bilayer Fe₂S₅ | ML-r2SCAN+rVV10 (remark: this method failed a lab check) | work of separation: 0.524 J/m²